Surrogate-model predictions

ML-estimated r²SCAN+rVV10 predicts that a P6_3/mmc Nb2GaC(0001)/P3_121 GeO2(10-10) stack (remark: this method failed a lab check: work of separation) has a W_sep of 3.84 J m⁻². ML-estimated r²SCAN+rVV10 predicts that a Pm-3m SrTl(100)/Immm Li2PdO2(001) stack (remark: this method failed a lab check: work of separation) has a W_sep of 1.31 J m⁻². ML-estimated r²SCAN+rVV10 predicts that a Pnnm CaBr2(110)/R-3m RbDyO2(10-14) stack has a W_sep of 0.36 J m⁻². ML-estimated r²SCAN+rVV10 gives a Fm-3m HfN(100)/P4_2/mnm V8N(100) stack a W_sep of 3.82 J m⁻². ML-estimated r²SCAN+rVV10 predicts that P6/mmm NbB2(10-11) on Fm-3m Li2Te(110) (remark: this method failed a lab check: work of separation) has a W_sep of 0.82 J m⁻². ML-estimated r²SCAN+rVV10 gives a Pnma MoGe2(101)/Pbcn MgTe2O5(001) stack (remark: this method failed a lab check: work of separation) a W_sep of 0.98 J m⁻². ML-estimated r²SCAN+rVV10 gives a Cmcm LaRh(010)/P6_3/mmc Al5C3N(0001) stack (remark: this method failed a lab check: work of separation) a W_sep of 1.12 J m⁻². ML-estimated r²SCAN+rVV10 gives a R-3m RbLuO2(10-14)/R-3m TlErS2(0001) stack a W_sep of 0.41 J m⁻². ML-estimated r²SCAN+rVV10 predicts that Fm-3m Al(110) on R-3m SrNiF6(11-20) (remark: this method failed a lab check: work of separation) has a W_sep of 3.7 J m⁻². ML-estimated r²SCAN+rVV10 gives a Fm-3m Au(110)/P6_3/mmc ZrNi3(10-10) stack a W_sep of 3.72 J m⁻². ML-estimated r²SCAN+rVV10 predicts that a Cmcm CrB(021)/Pmmn Ag3Sn(001) stack has a W_sep of 3.3 J m⁻². ML-estimated r²SCAN+rVV10 gives a R-3c Ni3C(10-14)/P6_3/mmc BaAgP(10-10) stack (remark: this method failed a lab check: work of separation) a W_sep of 1.93 J m⁻². ML-estimated r²SCAN+rVV10 predicts that a P6_3/mmc V2AlC(0001)/P2_13 CoSi(111) stack has a W_sep of 4.93 J m⁻². ML-estimated r²SCAN+rVV10 gives a P6/mmm YCu5(10-10)/Cmcm SrSn(111) stack a W_sep of 1.64 J m⁻². ML-estimated r²SCAN+rVV10 gives an I4/mmm TiGa3(112)/Pm-3n Mo3Ga(110) stack a W_sep of 4.11 J m⁻². ML-estimated r²SCAN+rVV10 gives an I4/m Nb5Te4(110)/P-43m Cu3VS4(100) stack (remark: this method failed a lab check: work of separation) a W_sep of 0.8 J m⁻². ML-estimated r²SCAN+rVV10 predicts that a P6_222 NbGe2(10-11)/P6/mmm LaCu2(0001) stack has a W_sep of 2.77 J m⁻². ML-estimated r²SCAN+rVV10 gives a Pnma TiSi(110)/P6_3/mmc CrSb(0001) stack a W_sep of 2.37 J m⁻². ML-estimated r²SCAN+rVV10 gives a R-3m Pt3Te4(0001)/Pm-3m AuZn(110) stack a W_sep of 0.91 J m⁻². ML-estimated r²SCAN+rVV10 predicts that a P6_3/mmc Co(10-10)/Pm-3m MgAg(100) stack has a W_sep of 2.72 J m⁻². ML-estimated r²SCAN+rVV10 gives an I4/mcm Ir3Si(110)/I4/mcm TlSe(100) stack (remark: this method failed a lab check: work of separation) a W_sep of 2.55 J m⁻². ML-estimated r²SCAN+rVV10 gives a Pmc2_1 ScAlN2(100) [wurtzite (11-20)]/R-3m Ba3V2O8(0001) stack a W_sep of 0.97 J m⁻². ML-estimated r²SCAN+rVV10 gives a P6_3/mmc Mg(0001)/Fm-3m CoSi2(110) stack a W_sep of 2.21 J m⁻². ML-estimated r²SCAN+rVV10 predicts that a R3m KNO3(11-20)/F-43m BeSe(110) stack has a W_sep of 0.48 J m⁻².